Machine-learning estimates, not calculations

## Pm-3m Cu3Au(111) on P-3m1 PtS2(0001)
ML-estimated r²SCAN+rVV10 results
remark: this method failed a lab check: work of separation
work of separation: 1.24 J/m²

## RbAlF4 (100)/RbDyS2 (10-11) interface
ML-estimated r²SCAN+rVV10 results
work of separation: 0.53 J/m²

## Li (111)/Y6WO12 (10-11) interface
ML-estimated r²SCAN+rVV10 results
remark: this method failed a lab check: work of separation
work of separation: 1.99 J/m²

## NiSb2 (010)/CaCd2As2 (0001) interface
ML-estimated r²SCAN+rVV10 results
remark: this method failed a lab check: work of separation
work of separation: 0.75 J/m²

## RhSi (111)/hexagonal C (0001) interface
ML-estimated r²SCAN+rVV10 results
work of separation: 0.62 J/m²

## Fd-3m LiZn(111) on Fm-3m NiSi2(111)
ML-estimated r²SCAN+rVV10 results
work of separation: 1.7 J/m²

## cubic TaN (100)/ZrC (100) interface
ML-estimated r²SCAN+rVV10 results
work of separation: 1.96 J/m²

## Pm-3m RuAl(111) on P63/mmc Tb(0001)
ML-estimated r²SCAN+rVV10 results
work of separation: 4.45 J/m²

## Pd16S7 (110)/Mg2Ge (110) interface
ML-estimated r²SCAN+rVV10 results
remark: this method failed a lab check: work of separation
work of separation: 2.61 J/m²

## Rh (100)/V2C (110) interface
ML-estimated r²SCAN+rVV10 results
work of separation: 5.99 J/m²

## Cmcm NaAlF4(010) on P63/mmc Na3As(10-10)
ML-estimated r²SCAN+rVV10 results
work of separation: 0.3 J/m²

## Sr (111)–LaGaO3 (100) interface
ML-estimated r²SCAN+rVV10 results
remark: this method failed a lab check: a work of adhesion's change between two substrates
work of separation: 1.87 J/m²

## Ta2B (101)/Tc (10-10) interface
ML-estimated r²SCAN+rVV10 results
work of separation: 5.15 J/m²

## Ir (001)–diamond-type C (111) interface
ML-estimated r²SCAN+rVV10 results
remark: this method failed its lab check
work of separation: 2.86 J/m²

## Pnnm CaCl2(110) on Pm-3m Sr3BiN(110)
ML-estimated r²SCAN+rVV10 results
work of separation: 0.37 J/m²

## Cmcm BaPd(010) on P6422 TaSi2(10-10)
ML-estimated r²SCAN+rVV10 results
work of separation: 1.88 J/m²

## Ca2Nb2O7 (110)/YAlO3 (001) interface
ML-estimated r²SCAN+rVV10 results
work of separation: 0.93 J/m²

## Ru (10-10)/Ir (110) interface
ML-estimated r²SCAN+rVV10 results
work of separation: 5.43 J/m²

## Ta6S (100)/W2C (010) interface
ML-estimated r²SCAN+rVV10 results
work of separation: 5.34 J/m²

## P4/nmm ZrSiS(001) on Cc Cu2SiS3(010)
ML-estimated r²SCAN+rVV10 results
remark: this method failed a lab check: work of separation
work of separation: 0.54 J/m²

## Fd-3m NdPt2(110) on P-3m1 Sb2Te(0001)
ML-estimated r²SCAN+rVV10 results
work of separation: 1.72 J/m²

## NbB2 (10-11)/Sr2Ge (010) interface
ML-estimated r²SCAN+rVV10 results
remark: this method failed a lab check: work of separation
work of separation: 1.88 J/m²

## I41md TaAs(101) on Fm-3m CaTe(100)
ML-estimated r²SCAN+rVV10 results
remark: this method failed a lab check: work of separation
work of separation: 0.65 J/m²

## Pm-3m LaPd3(110) on Pbcn Mo2C(101)
ML-estimated r²SCAN+rVV10 results
work of separation: 3.36 J/m²

## P63mc MoN(10-10) on I4/mmm In(101)
ML-estimated r²SCAN+rVV10 results
work of separation: 1.53 J/m²

## Sc (0001)–brookite-type TiO2 (110) interface
ML-estimated r²SCAN+rVV10 results
remark: this method failed a lab check: a work of adhesion's change between two substrates
work of separation: 3.55 J/m²

## Ir (001)–NiGe (011) interface
ML-estimated r²SCAN+rVV10 results
remark: this method has passed no lab check, and failed one on pairs that react
work of separation: 3.81 J/m²

## Immm V3B4(001) on Pbam PbZrO3(001)
ML-estimated r²SCAN+rVV10 results
remark: this method failed a lab check: work of separation
work of separation: 3.68 J/m²

## δ-NbN (100)/Mo3Te4 (10-11) interface
ML-estimated r²SCAN+rVV10 results
work of separation: 1.32 J/m²

## P63/mcm Hf5Ge3(0001) on P-3m1 ZrTe2(0001)
ML-estimated r²SCAN+rVV10 results
work of separation: 1.62 J/m²

## Nb3Sn (100)/MoGe2 (101) interface
ML-estimated r²SCAN+rVV10 results
work of separation: 3.68 J/m²

## LaCuO3 (01-12)/LaZn (100) interface
ML-estimated r²SCAN+rVV10 results
work of separation: 7.9 J/m²